Crystal  Space group  Case  Theory  Remark  Result
LaIrZn2  Cmcm, orthorhombic  -  ML-r2SCAN  -  plasma energy 3.95 eV
Cr(110) on SrO(001) (rock salt structure)  -  -  ML-r2SCAN+rVV10 with HSE06 band edges  -  n-type barrier height 1.60 eV
CsPtO2  Cmcm, orthorhombic  neutral O vacancy defect, O-rich  ML-r2SCAN  -  formation energy E_f 2.50 eV
AlAs  F-43m, cubic  Ge substitutional on As  ML-r2SCAN with HSE06 band edges  further charges may be stable  ε(0/-) − E_v 0.56 eV
junction between BaSnO3 and SrZrO3, pseudomorphic on LaLu0.75Y0.25O3(001)  -  -  an ML model of a dielectric-dependent hybrid with spin–orbit coupling  this method failed a lab check  valence band lineup (BaSnO3 measured from SrZrO3) 0.03 eV
amorphous Sn36Mg29Si26Ga9 oxide  -  -  ML-r2SCAN+rVV10  a learned potential made the glass  material density 4.54 g/cm³
In12Ga11Te2P23  P3m1  -  ML-r2SCANh  -  ΔE_f -0.42 eV/atom
junction between Ga0.6875Al0.3125As and Ga0.5625Al0.4375As, pseudomorphic on AlAs(001)  -  -  ML-HSE06 with spin–orbit coupling  this method failed a lab check  valence band lineup (Al0.3125Ga0.6875As measured from Al0.4375Ga0.5625As) 0.08 eV
Ag2CrSe4  I-42m, tetragonal  -  ML-r2SCAN and r2SCAN+rVV10  -  clamped-ion dielectric permittivity ε(∞) 10.0
SrZrGeO5  C2/c, monoclinic  -  ML-r2SCAN  -  m_h 2.52 m₀
Rh2Se2BrCl  P-1, triclinic  -  ML-r2SCAN+rVV10  -  m_h 1.55 m₀
TiZn2PbN4  P-4b2, tetragonal  -  ML-GW (G0W0@r2SCAN)  -  predicted energy gap 1.61 eV